{"formula": "interface of In0.125Ga0.875As0.625Sb0.375 with AlAs0.6875Sb0.3125, pseudomorphic on InP(001)", "xc": "ML-HSE06 + spin-orbit coupling", "remark": "this method failed a lab check", "valence-band offset (In0.125Ga0.875As0.625Sb0.375 minus AlAs0.6875Sb0.3125) [eV]": 0.5}
{"formula": "interface of In0.4375Ga0.5625Sb with In0.625Al0.25Ga0.125Sb, pseudomorphic on In0.25Al0.75Sb(001)", "xc": "ML-HSE06 + spin-orbit coupling", "remark": "this method failed a lab check", "valence-band offset (In0.4375Ga0.5625Sb minus In0.625Al0.25Ga0.125Sb) [eV]": 0.0}
{"formula": "interface of In0.5625Ga0.4375As0.5625P0.4375 with In0.1875Al0.8125Sb, pseudomorphic on InAs(001)", "xc": "ML-HSE06 + spin-orbit coupling", "remark": "this method failed a lab check", "valence-band offset (In0.5625Ga0.4375As0.5625P0.4375 minus In0.1875Al0.8125Sb) [eV]": -0.3}
{"formula": "interface of Si0.09375Ge0.90625 with GaAs, pseudomorphic on Si0.5Ge0.5(001)", "xc": "ML-HSE06 + spin-orbit coupling", "remark": "this method failed a lab check", "valence-band offset (Si0.09375Ge0.90625 minus GaAs) [eV]": 0.5}
{"formula": "interface of In0.1875Ga0.8125Sb with In0.375Ga0.625P0.375Sb0.625, pseudomorphic on CdTe(001)", "xc": "ML-HSE06 + spin-orbit coupling", "remark": "this method failed a lab check", "valence-band offset (In0.1875Ga0.8125Sb minus In0.375Ga0.625P0.375Sb0.625) [eV]": 0.1}
{"formula": "interface of In0.25Ga0.75As with Ge0.875Sn0.125, pseudomorphic on InAs0.625P0.375(001)", "xc": "ML-HSE06 + spin-orbit coupling", "remark": "this method failed a lab check", "valence-band offset (In0.25Ga0.75As minus Ge0.875Sn0.125) [eV]": -0.5}
{"formula": "In0.8125Ga0.1875P/Al0.4375Ga0.5625Sb on GaSb(001)", "xc": "ML-HSE06 + spin-orbit coupling", "remark": "this method failed a lab check", "valence-band offset (In0.8125Ga0.1875P minus Al0.4375Ga0.5625Sb) [eV]": -0.6}
{"formula": "interface of In0.3125Al0.6875As0.375Sb0.625 with In0.75Ga0.25Sb, pseudomorphic on AlAs0.1875Sb0.8125(110)", "xc": "ML-HSE06 + spin-orbit coupling", "remark": "this method failed a lab check", "valence-band offset (In0.3125Al0.6875As0.375Sb0.625 minus In0.75Ga0.25Sb) [eV]": -0.8}
{"formula": "interface of Si0.84375Ge0.0625Sn0.09375 with Si, pseudomorphic on Ge0.9Sn0.1(001)", "xc": "ML-HSE06 + spin-orbit coupling", "remark": "this method failed a lab check", "valence-band offset (Si0.84375Ge0.0625Sn0.09375 minus Si) [eV]": 0.1}
{"formula": "interface of In0.25Al0.3125Ga0.4375N with GaN, pseudomorphic on AlN(0001)", "xc": "ML-HSE06 + spin-orbit coupling", "remark": "this method failed a lab check", "valence-band offset (In0.25Al0.3125Ga0.4375N minus GaN) [eV]": 0.1}
{"formula": "interface of Al0.5Ga0.5As with Al0.9375Ga0.0625As, pseudomorphic on Ge(110)", "xc": "ML-HSE06 + spin-orbit coupling", "remark": "this method failed a lab check", "valence-band offset (Al0.5Ga0.5As minus Al0.9375Ga0.0625As) [eV]": 0.3}
{"formula": "interface of In0.5Ga0.5As with GaAs0.4375Sb0.5625, pseudomorphic on In0.4375Al0.5625P(110)", "xc": "ML-HSE06 + spin-orbit coupling", "remark": "this method failed a lab check", "valence-band offset (In0.5Ga0.5As minus GaAs0.4375Sb0.5625) [eV]": -0.5}
{"formula": "interface of AlAs0.4375Sb0.5625 with Al0.4375Ga0.5625Sb, pseudomorphic on Ge(110)", "xc": "ML-HSE06 + spin-orbit coupling", "remark": "this method failed a lab check", "valence-band offset (AlAs0.4375Sb0.5625 minus Al0.4375Ga0.5625Sb) [eV]": -0.7}
{"formula": "interface of In0.625Ga0.375P0.625Sb0.375 with MgS0.5Te0.5, pseudomorphic on GaAs(001)", "xc": "ML-HSE06 + spin-orbit coupling", "remark": "this method failed a lab check", "valence-band offset (In0.625Ga0.375P0.625Sb0.375 minus MgS0.5Te0.5) [eV]": 1.2}
{"formula": "interface of In0.625Al0.1875Ga0.1875As with Hg0.3125Mg0.6875Se, pseudomorphic on InP(001)", "xc": "ML-HSE06 + spin-orbit coupling", "remark": "this method failed a lab check", "valence-band offset (In0.625Al0.1875Ga0.1875As minus Hg0.3125Mg0.6875Se) [eV]": 0.9}
{"formula": "interface of In0.5Ga0.5P with InAs0.5625P0.4375, pseudomorphic on GaAs(001)", "xc": "ML-HSE06 + spin-orbit coupling", "remark": "this method failed a lab check", "valence-band offset (In0.5Ga0.5P minus InAs0.5625P0.4375) [eV]": -0.6}